{"formula": "NaBaB₃O₆", "sg": "C222₁", "case": "neutral O-site vacancy, O-rich", "xc": "ML-DFT-r2SCAN", "E_f [eV]": 5.95}
{"formula": "Si₀.₈₈Zr₀.₀₇Ti₀.₀₅O₁.₂₁₇N₀.₅₂₂ glass", "xc": "ML-r2SCAN+rVV10", "remark": "a learned potential made the glass", "modulus of elasticity [GPa]": 115}
{"formula": "ZrWMo", "sg": "Imma", "case": "(101) surface", "xc": "ML-DFT-PBEsol", "WF [eV]": 3.05}
{"formula": "Al₀.₇₉La₀.₁₂Y₀.₀₉O₀.₇₉₇N₀.₄₆₈ glass", "xc": "ML-r2SCAN with HSE06's shift", "remark": "a learned potential made the glass; this method failed a lab check", "predicted Tauc gap energy ET [eV]": 4.43}
{"formula": "Pt₄Au₄In", "sg": "I4/m", "xc": "ML-DFT-r2SCAN", "plasma energy [eV]": 5.45}
{"formula": "Na₂MnNp₂S₆", "sg": "P4/ncc", "case": "(100) surface", "xc": "ML-DFT-r2SCAN", "ionisation energy [eV]": 4.83}
{"formula": "Ca3Mo on amorphous HfSiO4", "xc": "ML-DFT-r2SCAN", "remark": "a learned potential made the glass", "unrelaxed work of adhesion [J/m²]": 2.80}
{"formula": "film of orthorhombic PtGeSe (010) on hexagonal SrIn₂P₂ (0001), fit 2", "xc": "ML-r2SCAN+rVV10", "remark": "this method failed a lab check", "interface separation energy [J/m²]": 1.51}
{"formula": "(In₂O₃)₀.₄₁₈(ZnO)₀.₅₀₇(Ga₂O₃)₀.₀₇₅ glass", "xc": "ML-r2SCAN+rVV10", "remark": "a learned potential made the glass", "mass density [g/cc]": 6.38}
{"formula": "Li3SiTe3", "sg": "P-31m", "xc": "ML-r2SCAN and r2SCAN+rVV10", "low-frequency dielectric constant": 10.1}
{"formula": "La₃SnN₄F", "sg": "Pnma", "xc": "ML-r2SCANh", "low-frequency dielectric constant": 31.3}
{"formula": "BaSn₀.₇₅Ge₀.₂₅O₃/CaHfO₃ interface on a (001) BiInO₃ substrate", "xc": "an ML model of a dielectric-dependent hybrid + spin-orbit coupling", "remark": "this method failed a lab check", "conduction band lineup (second layer measured from the first layer) [eV]": 3.95}
{"formula": "AgCdF₄", "sg": "I4/mcm", "xc": "ML-DFT-r2SCAN", "mh [mₑ]": 13.8}
{"formula": "SrMg10In2Ag10", "sg": "I212121", "xc": "ML-DFT-r2SCAN", "plasma energy [eV]": 4.77}
{"formula": "La₃Ta₃V₃OsRu₆W", "sg": "P3m1", "xc": "ML-DFT-r2SCAN", "predicted bandgap energy [eV]": 0.00}
{"formula": "amorphous Ge7Te75S18", "xc": "ML-r2SCAN+rVV10", "remark": "a learned potential made the glass", "mass density [g/cc]": 5.16}
{"formula": "AlP/GaAs₀.₄₃₇₅P₀.₅₆₂₅ interface on a (110) AlAs substrate", "xc": "ML-HSE06 + spin-orbit coupling", "remark": "this method failed a lab check", "conduction band lineup (second layer measured from the first layer) [eV]": 0.36}
{"formula": "Nb₂SiTe₄", "sg": "P2₁/c", "case": "P-on-Te substitution, defect formation energy minimized over growth conditions", "xc": "ML-r2SCAN+rVV10 with HSE06 band edges", "remark": "further charges may be stable", "midgap formation energy [eV]": 0.79}
{"formula": "Ag₂Zn₃Ga", "sg": "P2₁/c", "case": "(100) surface", "xc": "ML-DFT-PBEsol", "WF [eV]": 4.37}
{"formula": "Pd5Te4", "sg": "P21/c", "case": "(112) surface", "xc": "ML-DFT-r2SCAN", "O adsorption energy (r2SCAN) [eV]": 1.90}
{"formula": "Cu (001)/antifluorite-type Li₂O (111) interface", "xc": "ML-r2SCAN+rVV10", "remark": "this method failed a lab check", "work of interfacial separation per unit area [J/m²]": 0.67}
{"formula": "Pr₂ZrSe₅", "sg": "Pnma", "xc": "ML-DFT-r2SCAN", "mh [mₑ]": 0.53}
{"formula": "Ba2GaGeN", "sg": "P21/m", "case": "Si on Ga's site, in the growth that favours it most", "xc": "ML-r2SCAN with HSE06 band edges", "remark": "further charges may be stable", "midgap formation energy [eV]": 1.06}
{"formula": "β-Al₁.₅In₀.₂₅Ga₀.₂₅O₃/β-Al₀.₅In₀.₅GaO₃ interface on a (010) β-Al₀.₅Ga₁.₅O₃ substrate", "xc": "an ML model of a dielectric-dependent hybrid + spin-orbit coupling", "remark": "this method failed a lab check", "valence band lineup (first layer measured from the second layer) [eV]": -0.44}